Approximate values from a learned model for possibly hypothetical materials (not calculations)

With ML-r2SCAN meta-GGA, we obtain for CaLiScS3 (space group P21/m) a hole mass of 0.90 m_e.
Calculations on Cs4V2O3S4 (space group C2/m) with ML-r2SCAN meta-GGA yield a hole mass of 3.3 m_e.
Calculations on švenekite (monocalcium arsenate) with ML-r2SCAN meta-GGA yield a hole mass of 12.3 m_e.
Calculations on LaV2Bi5I4O12 (space group R3) with ML-r2SCAN meta-GGA yield a hole mass of 1.39 m_e.
With ML-r2SCAN+U+rVV10, we obtain for hexagonal Br3FGeTl2 (space group P-62m, No. 189) a hole mass of 0.57 m_e.
Calculations on SrZr(PO4)2 (space group P-3m1) with ML-r2SCAN meta-GGA yield a hole mass of 3.4 m_e.
Calculations on orthorhombic CuNaS3V (space group Pnma, No. 62) with ML-r2SCAN meta-GGA yield a hole mass of 2.13 m_e.
Calculations on trigonal Ga2In2O14Re2Zn (space group P31m, No. 157) with ML-r2SCAN meta-GGA yield a hole mass of 4.7 m_e.
With ML-r2SCAN meta-GGA, we obtain for triclinic FLaSe2 (space group P-1, No. 2) a hole mass of 1.24 m_e.
With ML-r2SCAN+U+rVV10, we obtain for monoclinic Cl6MgMn (space group C2, No. 5) a hole mass of 3.01 m_e.
With ML-r2SCAN meta-GGA, we obtain for Cs2ZrF6 (space group P-3m1) a hole mass of 21.4 m_e.
Calculations on orthorhombic O3SiSn (space group P212121, No. 19) with ML-r2SCAN meta-GGA yield a hole mass of 1.90 m_e.
With ML-r2SCAN+rVV10, we obtain for rhombohedral CdGeK4O4PbSe4 (space group R3m, No. 160) a hole mass of 1.82 m_e.
With ML-r2SCAN meta-GGA, we obtain for monoclinic Mn7O9Si (space group Pm, No. 6) a hole mass of 4.5 m_e.
With ML-r2SCAN meta-GGA, we obtain for rhombohedral BeCoO6Y2 (space group R3, No. 146) a hole mass of 4.7 m_e.
Calculations on orthorhombic F10Hg2RaSnZn (space group Fmm2, No. 42) with ML-r2SCAN+rVV10 yield a hole mass of 3.6 m_e.
Calculations on Rb2YGaAs2O (space group C2/m) with ML-r2SCAN+rVV10 yield a hole mass of 0.72 m_e.
With ML-r2SCAN+rVV10, we obtain for DyPoBr (space group P4/nmm) a hole mass of 0.36 m_e.
With ML-r2SCAN+rVV10, we obtain for orthorhombic Cl3CuRb2 (space group Pnma, No. 62) a hole mass of 11.5 m_e.
With ML-r2SCAN meta-GGA, we obtain for monoclinic Li3SiN3(NH)·H2N (space group P21/c, No. 14) a hole mass of 3.9 m_e.
With ML-r2SCAN+rVV10, we obtain for rhombohedral Br3HI4K8 (space group R-3m, No. 166) a hole mass of 11.7 m_e.
With ML-r2SCAN meta-GGA, we obtain for rhombohedral GaHo3O6 (space group R-3, No. 148) a hole mass of 3.6 m_e.
With ML-r2SCAN+U+rVV10, we obtain for monoclinic Cl6CoNiTl (space group C2, No. 5) a hole mass of 2.06 m_e.
With ML-r2SCAN+rVV10, we obtain for triclinic C15H9NO6 (space group P-1, No. 2) a hole mass of 8.9 m_e.